Neural-network predictions:

Within ML-r2SCAN meta-GGA, B2CCa2Cd3Cl3N3 (C2/m, no. 12) is found to have an energy offset between the first and second valence bands of 0.142 eV.
Within ML-r2SCAN+rVV10, AuGaLa2Te5 (Cmc21, no. 36) is found to have an energy offset between the first and second valence bands of 0.030 eV.
olivine-type AsCoLiO4 was studied in ML-r2SCAN+rVV10, where its energy offset between the first and second valence bands equals 0.002 eV.
Cl20Mo2O3S2W3 (I4, no. 79) was studied in ML-r2SCAN+rVV10, where its energy offset between the first and second valence bands equals 0.004 eV.
AsBaOSe (P21, no. 4) was studied in ML-r2SCAN meta-GGA, where its energy offset between the first and second valence bands equals 0.082 eV.
Bi6Cl21Cs2K (Cmmm, no. 65) was studied in ML-r2SCAN+rVV10, where its energy offset between the first and second valence bands equals 0.154 eV.
Within ML-r2SCAN+rVV10, Fr2Rb2CdP2 (R-3m) is found to have an energy offset between the first and second valence bands of 0.297 eV.
CsInO8S2 (R-3, no. 148) was studied in ML-r2SCAN meta-GGA, where its energy offset between the first and second valence bands equals 0.000 eV.
Within ML-r2SCAN+rVV10, C8H6Cl2CdN4 (Cmcm, no. 63) is found to have an energy offset between the first and second valence bands of 0.024 eV.
Within ML-r2SCAN+rVV10, Ho(OH)2F (P21/m) is found to have an energy offset between the first and second valence bands of 0.239 eV.
Within ML-r2SCAN meta-GGA, BeCdF6Ni (P-31c, no. 163) is found to have an energy offset between the first and second valence bands of 0.002 eV.
Within ML-r2SCAN+rVV10, K2Ag2GeSe4 (Fddd) is found to have an energy offset between the first and second valence bands of 0.054 eV.
HfMg3N6Zr2 (C2/m, no. 12) was studied in ML-r2SCAN meta-GGA, where its energy offset between the first and second valence bands equals 0.000 eV.
RbBaTaS4 (P21/m) was studied in ML-r2SCAN+rVV10, where its energy offset between the first and second valence bands equals 0.015 eV.
Within ML-r2SCAN meta-GGA, Cs3O6PaZn2 (P-3m1, no. 164) is found to have an energy offset between the first and second valence bands of 0.040 eV.
AlCl6Tl3 (Cmc21, no. 36) was studied in ML-r2SCAN+rVV10, where its energy offset between the first and second valence bands equals 0.011 eV.